Please note that all values here are machine-learned estimates of the indicated method's results, not actual calculations or measurements. Some random noise has been added.

[ML-estimated r2SCAN] The interface segregation energy (referenced to the dopant inside the semiconductor, negative if the best interface site attracts it) for amorphous hafnium oxide on germanium (100) with Sb on a host lattice site at the interface (remark: an idealized interface; a learned potential made the glass) is 0.2 eV.
ML-estimated r2SCAN puts the segregation energy for the Ru interstitial at the plane of contact between lithium (bcc) and germanium (100) (remark: an idealized interface) at -1.1 eV.
We report the ML-estimated r2SCAN interface segregation energy for Ga on the Si sublattice at the buried interface of NbCrN-covered silicon (100) (remark: an idealized interface) as -0.8 eV.
With ML-estimated r2SCAN, the dopant segregation energy (positive if the dopant prefers the semiconductor interior to every interface site) for the Si-on-Ge substitution at the interface that germanium (100) forms with tungsten (bcc) (remark: an idealized interface) is -0.6 eV.
The dopant segregation energy (positive if the dopant prefers the semiconductor interior to every interface site) for Ru at an interstitial site in the interfacial region of molybdenum disilicide/germanium (110) (remark: an idealized interface), according to ML-estimated r2SCAN, is -2.68 eV.
